Values estimated by a neural network for known or invented materials.

[ML-r2SCAN] ZrRu4Sn3 (space group I4/mmm): free-carrier plasma frequency = 2.60 eV
[ML-r2SCAN] Ba4LaMg5 (space group P4/mmm): free-carrier plasma frequency = 2.96 eV
[ML-PBEsol, from the Fermi surface] Pd4SiSn (space group Pmc21): ⟨ωp⟩ = 3.78 eV
[ML-r2SCAN] Nb4O15Sr6 (space group C2/c): free-carrier plasma frequency = 1.61 eV
[ML-r2SCAN+rVV10] CeScSn (space group I4/mmm): free-carrier plasma frequency = 1.76 eV
[ML-r2SCAN] AgAl2Mg2 (space group R-3m): free-carrier plasma frequency = 7.03 eV
[ML-r2SCAN] TiTaWRh (space group P4mm): free-carrier plasma frequency = 3.71 eV
[ML-r2SCAN] Co3PtRh4 (space group P-6m2): free-carrier plasma frequency = 5.65 eV
[ML-r2SCAN] CaLaY2Fe (space group P4/mmm): free-carrier plasma frequency = 2.46 eV
[ML-r2SCAN] HoPdIn (space group P-62m): free-carrier plasma frequency = 3.80 eV
[ML-r2SCAN] Hf2Rh3Sb3Ti (space group Cmmm): free-carrier plasma frequency = 2.27 eV
[ML-r2SCAN] CrNi6Sn (space group C2/m): free-carrier plasma frequency = 2.62 eV
[ML-r2SCAN] Sr4ZnIn4Ag2Ir (space group Amm2): free-carrier plasma frequency = 3.30 eV
[ML-r2SCAN] FeSb4V3 (space group Pm): free-carrier plasma frequency = 1.43 eV
[ML-r2SCAN] Sc8Fe9Co3Rh2 (space group C2/c): free-carrier plasma frequency = 2.39 eV
[ML-r2SCAN] Co5NiPt6 (space group Immm): plasma energy ħω_p (r2SCAN) = 5.69 eV
[ML-r2SCAN] SrCo4PPt7 (space group P-1): free-carrier plasma frequency = 2.99 eV
[ML-r2SCAN] Co4Si3 (space group Im-3m): free-carrier plasma frequency = 3.53 eV
[ML-r2SCAN] HgPS8Ta2Tm9 (space group Pnma): free-carrier plasma frequency = 2.22 eV
[ML-r2SCAN] Ba8RhCu2 (space group P3m1): free-carrier plasma frequency = 1.48 eV
[ML-r2SCAN] FeIr5 (space group Amm2): plasma energy ħω_p (r2SCAN) = 4.44 eV
[ML-r2SCAN] B12CrGa4Ni40V (space group P63/mmc): free-carrier plasma frequency = 2.07 eV
[ML-r2SCAN] PdCuAl3 (space group Cmcm): free-carrier plasma frequency = 5.60 eV
[ML-r2SCAN] Al3As4Ca2Ir5Ta2 (space group C2/m): free-carrier plasma frequency = 2.39 eV
[ML-r2SCAN] Sr4Pd2Au5 (space group P2/m): free-carrier plasma frequency = 3.71 eV
[ML-r2SCAN+rVV10] Bi2CrMo3S7 (space group C2/m): free-carrier plasma frequency = 1.93 eV
[ML-r2SCAN] Ga6La2Ru (space group P4/mmm): free-carrier plasma frequency = 3.77 eV
[ML-r2SCAN] CrS6V (space group Cmmm): free-carrier plasma frequency = 1.64 eV
[ML-r2SCAN] Cu2S6Ta3 (space group Cmc21): free-carrier plasma frequency = 2.19 eV
[ML-r2SCAN] V2Rh5Ta (space group Amm2): free-carrier plasma frequency = 3.05 eV
[ML-r2SCAN] AgBa2PtScY3 (space group Cmm2): free-carrier plasma frequency = 1.87 eV
[ML-r2SCAN+rVV10] Sr4Mn4Fe3CuSe12 (space group P-62m): free-carrier plasma frequency = 0.58 eV